Surrogate-model predictions

| crystal | functional | remark | W_sep [J/m2] |
|---|---|---|---|
| Fm-3m Cu(110) on P4/mmm BaNb7O9(001) | ML-estimated r2SCAN+rVV10 | - | 1.39 |
| Im-3m Fe(111) on R-3m KNdTe2(0001) | ML-estimated r2SCAN+rVV10 | this method failed a lab check: work of separation | 0.25 |
| V3Ge(110) (Pm-3n)/PbZrO3(100) (Pbam) | ML-estimated r2SCAN+rVV10 | this method failed a lab check: work of separation | 2.62 |
| Ru(10-11) (P6_3/mmc)/Xe(110) (Fm-3m) | ML-estimated r2SCAN+rVV10 | this method failed a lab check: work of separation | 0.3 |
| Cmcm YGe(111) on Fm-3m Na2Se(110) | ML-estimated r2SCAN+rVV10 | this method failed a lab check: work of separation | 0.93 |
| NiGe(001) (Pnma)/Nd(0001) (P6_3/mmc) | ML-estimated r2SCAN+rVV10 | - | 2.88 |
| I41/a BaWO4(112) on P63/mmc MnTe(0001) | ML-estimated r2SCAN+rVV10 | - | 0.63 |
| Rb2S(110) (Fm-3m)/La2TiO5(001) (Pnma) | ML-estimated r2SCAN+rVV10 | - | 0.98 |